formula & symmetry & method & high-frequency dielectric constant ε$_{∞}$ (r2SCAN) \\
\hline
Na6O(SO4)2 & Fm-3m & ML-r2SCAN meta-GGA & 2.20 \\